ML estimates for known or invented materials (not simulated directly)

compound, space group, case, method, remark, result
amorphous Hf0.8Ga0.2O1.9 on SiGe, -, -, ML-r²SCAN with hybrid band edges, a learned potential made the glass; this method failed a lab check, electron barrier height 1.82 eV
eulytite-type Ge3Bi4O12, -, "(100) face, from the bulk band edges", ML-DFT (r2SCAN), -, VBM depth below vacuum 6.94 eV
tetragonal V8Cu6SiSn3, "P4/mmm, #123", -, ML-DFT (r2SCAN), -, formation enthalpy -0.10 eV per atom
La0.52Si0.4Sr0.08O1.21N0.3 glass, -, -, an ML model of a learned potential, -, mass per unit volume 4.98 g/cm³
Ta2AlC(0001)/Hf3Te2(001), -, -, ML-r²SCAN+rVV10, this method failed a lab check, work of separation W_sep 1.70 J m-2
tetragonal Zn3BeTe4, "P-4m2, #115", -, ML-GW (G₀W₀@r²SCAN), -, estimated bandgap 3.00 eV
a-Si0.8Ho0.2O1.9 in contact with 4H-SiC, -, -, ML-r²SCAN with hybrid band edges, a learned potential made the glass; this method failed a lab check; 4f levels left out, electron barrier height 2.35 eV
monoclinic NbAlVGaO8, "Cc, #9", -, ML-DFT (r2SCAN), without LO-TO splitting, maximum zone-center phonon frequency (no LO-TO splitting) 950 1/cm
orthorhombic Gd2MoO6, "Pmmm, #47", -, ML-DFT (r2SCAN), without LO-TO splitting, maximum zone-center phonon frequency (no LO-TO splitting) 877 1/cm
Cd(0001)/Ta2C(0001) (anti-CdI2 type) interface, -, -, ML-r²SCAN+rVV10, this method failed a lab check, work of separation W_sep 2.85 J m-2
triclinic Be2Fr2UO2S4, "P-1, #2", "interchange of one Fr atom and one Be atom, charge: 0", ML-DFT (r2SCAN), -, formation energy of a close antisite pair 3.26 eV
"ZnO-GeO2-SiO2-In2O3 glass (26.7 mol% GeO2, 16.4 mol% SiO2 and 2.6 mol% In2O3, balance ZnO)", -, -, ML-r²SCAN+rVV10, a learned potential made the glass, density (d) 4.69 g/cm³